Task: estimate the ML-r2SCAN+rVV10 with HSE06 band edges result for cubic NiAl(110)/orthorhombic PbO(100) (remark: this method failed a lab check).
Answer: n-type Schottky barrier height 1.24 eV

Task: estimate the ML-r²SCAN result for TiW4C5 (Amm2).
Answer: elastic shear modulus 248 GPa